crystal & space group & case & theory & surface energy [J/m²] \\
\hline
C8 Na1 O6 Ta3 Ti9 & P31m & (0001) surface plane & ML-r2SCAN meta-GGA & 0.4 \\
Co1 Cu1 Ni3 Pt4 & Cm & (201) surface plane & ML-r2SCAN meta-GGA & 1.9 \\
Ba3 Pd2 Sb4 & C2/m & (010) surface plane & ML-r²SCAN+rVV10 & 0.8 \\
ordered Nb₀.₇₅Ta₀.₂₅C & C2/m & (311̄) surface plane & ML-r2SCAN meta-GGA & 1.6 \\
CrNb6O4 & P4/mmm & (102) surface & ML-r2SCAN meta-GGA & 1.9 \\
BaBi2Te4 & C2/c & (30-1) surface & ML-r2SCAN meta-GGA & 0.2 \\
As1 Ge1 Si1 Te1 Zr4 & R3m & (0001) surface plane & ML-r2SCAN meta-GGA & 1.0 \\
Hf4 Pd2 Y1 Zr1 & P4̄2m & (001) surface plane & ML-r2SCAN meta-GGA & 1.4 \\